## W(110) on Ta2O5(111) (B-type pentoxide structure)
ML-r2SCAN+rVV10 with HSE06 band edges results
electron barrier: 0.89 eV

## film of Pb(111) on Si3N4(10−10) (β-silicon nitride structure)
ML-r2SCAN+rVV10 with HSE06 band edges results
electron barrier: 3.60 eV

## film of Pt3Sn(111) on Sr-terminated SrZrO3(010) (orthorhombic perovskite type)
ML-r2SCAN+rVV10 with HSE06 band edges results
electron barrier: 2.41 eV

## film of Ir(001) on In2O3(01−12) (corundum structure)
ML-r2SCAN+rVV10 with HSE06 band edges results
electron barrier: 0.01 eV

## In(101) on LiYF4(101) (scheelite structure)
ML-r2SCAN+rVV10 with HSE06 band edges results
electron barrier: 3.64 eV

## film of Na(110) on Y2O3(110) (bixbyite type)
ML-r2SCAN+rVV10 with HSE06 band edges results
electron barrier: 1.39 eV

## film of Li(110) on Al2O3(0001) (corundum structure)
ML-r2SCAN+rVV10 with HSE06 band edges results
electron barrier: 2.67 eV

## film of Co(0001) on SrMoO4(001) (scheelite type)
ML-r2SCAN+rVV10 with HSE06 band edges results
electron barrier: 0.98 eV

## film of RuAl(110) on Si3N4(10−10) (α-silicon nitride structure)
ML-r2SCAN+rVV10 with HSE06 band edges results
electron barrier: 3.95 eV

## film of Ta(110) on ZnO(10−10) (wurtzite type)
ML-r2SCAN+rVV10 with HSE06 band edges results
electron barrier: -0.27 eV

## CuPd(110) on SiC(11−20) (4H structure)
ML-r2SCAN+rVV10 with HSE06 band edges results
electron barrier: 1.68 eV

## film of Ga(010) on YAlO3(100) (orthorhombic perovskite type)
ML-r2SCAN+rVV10 with HSE06 band edges results
electron barrier: 3.08 eV